Surrogate-model predictions

{"formula": "InGaZnO4", "sg": "P2/m", "case": "nearest-neighbor pair of a Zn_Ga substitution and Ti substituting for Ga, an ordered alloy", "xc": "ML-estimated HSE06", "binding energy, neutral complex from neutral partners [eV]": 2.87}
{"formula": "corundum (Al2O3)", "case": "complex of Zn on the Al sublattice and a single Fe atom replacing Al at nearest-neighbour separation", "xc": "surrogate HSE06", "energy gain upon Fe_Al(-2) + Zn_Al(-1) → Fe_Al–Zn_Al(-3) [eV]": -0.78}
{"formula": "hexagonal La2O3", "case": "hydrogen interstitial beside a chromium interstitial", "xc": "ML-HSE06", "binding energy of the complex formed via Cr_i(-1) + H_i(-1) → Cr_i–H_i(-2) [eV]": 0.15}
{"formula": "4H-SiC", "sg": "P63mc", "case": "Al on Si's site next to Sn on Si's site", "xc": "ML-HSE06", "E_B (neutral) [eV]": 0.02}
{"formula": "zinc-blende gallium monophosphide", "sg": "F-43m, #216", "case": "O at the P position paired with vanadium in an interstitial position", "xc": "ML-HSE", "complex binding energy for Fermi level at the valence band maximum (positive means attraction) [eV]": -0.39}
{"formula": "zinc-blende ZnS", "case": "complex of Li at a site normally held by Zn and Ti at a site normally held by Zn at nearest-neighbour separation", "xc": "estimated HSE06", "binding energy (positive if they attract) (Fermi level at mid-gap) [eV]": 0.6}
{"formula": "monoclinic HfO2", "case": "I_O substitution next to tellurium at an oxygen site", "xc": "ML-HSE06", "complex binding energy, I_O(+1) + Te_O(+4) → I_O–Te_O(+5) [eV]": 0.35}
{"formula": "wurtzite GaN", "sg": "P63mc", "case": "Ni interstitial beside interstitial N", "xc": "estimated HSE06", "binding energy associated with N_i(+1) + Ni_i(+1) → N_i–Ni_i(+2) [eV]": -0.13}
{"formula": "diamond-cubic Ge", "sg": "Fd-3m", "case": "complex of an As_Ge substitution and an extra, interstitial Li atom", "xc": "estimated HSE06", "stabilization energy of the pair in As_Ge(+1) + Li_i(+1) → As_Ge–Li_i(+2) [eV]": -0.33}
{"formula": "β-Si3N4", "case": "nearest-neighbour configuration of H at an interstitial site and the Br-on-N substitution", "xc": "ML-HSE06", "E_B (neutral) [eV]": 2}
{"formula": "c-BN", "case": "nearest-neighbour pair of the Ca-on-B substitution and the K interstitial", "xc": "estimated HSE06", "fixed-charge binding energy for Ca_B(0) + K_i(+1) → Ca_B–K_i(+1) [eV]": 0.86}
{"formula": "sinoite (Si2N2O)", "case": "Ga on N's site next to In on Si's site", "xc": "ML-HSE06", "reaction energy gain for Ga_N(+1) + In_Si(0) → Ga_N–In_Si(+1) [eV]": 2.61}